These calculated values have been blurred a little, so none is exact.

We consider Si-doped Ir at 550 K, for which the approximate r2SCAN ΔG_seg at grain boundaries is -1.04 eV.
When S-doped Pt at 850 K is treated with approximate r2SCAN, the ΔG_seg at grain boundaries is about -1.44 eV.
The approximate r2SCAN functional places the ΔG_seg at grain boundaries for Re-doped Ti at 750 K at about -0.48 eV.
At the approximate r2SCAN level, the ΔG_seg at grain boundaries for Cl in Pd at 550 K is -1.00 eV.
With exchange and correlation described by approximate r2SCAN, the ΔG_seg at grain boundaries for Cu in Mo at 400 K is -0.84 eV.
